Estimated by a model fitted to DFT

formula; system; theory; remark; transition level for -2/-4 relative to the VBM [eV]
polar orthorhombic HfO2; W_Hf substitutional defect and substitutional Sc on the Hf site side by side; surrogate HSE06; shallow levels aren't counted; 5.28